Estimated by a model fitted to DFT

Compound & Symmetry & System & Theory & Remark & Energy of the +5/+3 transition above the valence band top [eV] \\
\hline
monoclinic HfO2 & P21/c & As_O-Ti_Hf pair & ML-predicted HSE06 & shallow levels aren't counted & 1.63 \\